| Formula | Space group | Functional | Result |
|---|---|---|---|
| ScPd3H (scandium palladium hydride) | #38 | ML-r²SCAN, from the Fermi surface | average Drude plasma frequency 3.55 eV |
| LaHfTaN3 (lanthanum hafnium tantalum nitride) | #11 | ML-r2SCAN | ωp 2.60 eV |
| BaCa7 | Fddd | ML-r2SCAN | ωp 2.37 eV |
| Sr-Ag compound Sr3Ag2 | #127 | ML-r2SCAN | ωp 2.87 eV |